Values estimated by a neural network for possibly hypothetical materials (not first-principles results)

| compound | space group | method | K0 [GPa] |
|---|---|---|---|
| tetragonal Cu2PdRh | P4/mmm, no. 123 | ML-DFT (r2SCAN) | 190 |
| NiB32As32 | P-43m | ML-DFT (r2SCAN) | 142 |
| tetragonal Rh3Ni3Co9Ga2Al6Mn6 | P-4m2, no. 115 | ML-DFT (r2SCAN) | 187 |
| trigonal Zn2SrIBr2N | P-3m1, no. 164 | ML-r2SCAN+D4 | 25.8 |
| HgZnFe4O8 | F-43m | ML-r2SCAN+U | 174 |
| monoclinic MnTlKCl4 | P2_1/m, no. 11 | ML-r2SCAN+U+rVV10 | 18.2 |
| orthorhombic Zr18Si2GeTe3 | Cmmm, no. 65 | ML-DFT (r2SCAN) | 110 |
| orthorhombic NiYbGe2 | Immm, no. 71 | ML-DFT (r2SCAN) | 96 |
| Nd2RuGe3 | Pmm2 | ML-r2SCAN+rVV10 | 96 |
| ZrBeGaCu6Se8 | P21 | ML-DFT (r2SCAN) | 67 |
| monoclinic Zr3WC2 | Pc, no. 7 | ML-DFT (r2SCAN) | 183 |
| hexagonal Al4MgSr | P6/mmm, no. 191 | ML-DFT (r2SCAN) | 52 |